According to ML-r2SCAN+rVV10, TiAl(101) in contact with NbO(110) (niobium monoxide structure) (remark: this method failed a lab check) has a W_adh (upper limit 2 × metal surface energy) of 3.2 J/m2. At the ML-r2SCAN+rVV10 level, CuAu(101) in contact with CaO(001) (rock salt structure) (remark: this method failed a lab check) shows a W_adh (upper limit 2 × metal surface energy) of 0.9 J/m2. According to ML-r2SCAN+rVV10, In(101) in contact with SrMoO4(112) (scheelite structure) (remark: this method failed a lab check) has a W_adh (upper limit 2 × metal surface energy) of 0.43 J/m2. According to ML-r2SCAN+rVV10, Cu3Au(111) in contact with TiSi-ended Ti5Si3(0001) (Mn5Si3 structure) (remark: this method failed a lab check) has a W_adh (upper limit 2 × metal surface energy) of 3.0 J/m2. According to ML-r2SCAN+rVV10, Pt(111) in contact with ReO3(110) (rhenium trioxide structure) (remark: this method failed a lab check) has a W_adh (upper limit 2 × metal surface energy) of 0.7 J/m2. According to ML-r2SCAN+rVV10, Pt(001) in contact with InTaO4(010) (wolframite structure) (remark: this method failed a lab check) has a W_adh (upper limit 2 × metal surface energy) of 1.4 J/m2. At the ML-r2SCAN+rVV10 level, Ni(001) in contact with B-ended HfB2(0001) (aluminium diboride structure) (remark: this method failed a lab check) shows a W_adh (upper limit 2 × metal surface energy) of 6 J/m2. At the ML-r2SCAN+rVV10 level, Ag(001) in contact with GeO2(0001) (quartz structure) (remark: this method failed a lab check) shows a W_adh (upper limit 2 × metal surface energy) of 0.42 J/m2. According to ML-r2SCAN+rVV10, K(110) on Sr-ended SrSnO3(010) (orthorhombic perovskite structure) (remark: this method failed a lab check) has a W_adh (upper limit 2 × metal surface energy) of 0.25 J/m2. According to ML-r2SCAN+rVV10, Fe(110) in contact with N-ended TaN(0001) (tungsten carbide structure) (remark: this method failed a lab check) has a W_adh (upper limit 2 × metal surface energy) of 4.9 J/m2. According to ML-r2SCAN+rVV10, Sr(111) in contact with Ti-ended Ti2SC(0001) (211 MAX structure) (remark: this method failed a lab check) has a W_adh (upper limit 2 × metal surface energy) of 0.9 J/m2. At the ML-r2SCAN+rVV10 level, Re(0001) on Al-ended Ti2AlC(0001) (211 MAX structure) (remark: this method failed a lab check) shows a W_adh (upper limit 2 × metal surface energy) of 4.2 J/m2. At the ML-r2SCAN+rVV10 level, Ir(111) in contact with W2B(101) (CuAl2 structure) (remark: this method failed a lab check) shows a W_adh (upper limit 2 × metal surface energy) of 5 J/m2. At the ML-r2SCAN+rVV10 level, Ga(010) in contact with Zr-ended SrZrO3(101) (orthorhombic perovskite structure) (remark: this method failed a lab check) shows a W_adh (upper limit 2 × metal surface energy) of 1.0 J/m2. At the ML-r2SCAN+rVV10 level, Rh(001) on HfC(110) (rock salt structure) (remark: this method failed a lab check) shows a W_adh (upper limit 2 × metal surface energy) of 5 J/m2. At the ML-r2SCAN+rVV10 level, Co(0001) in contact with Al-ended Ti3AlC2(0001) (312 MAX structure) (remark: this method failed a lab check) shows a W_adh (upper limit 2 × metal surface energy) of 3.8 J/m2.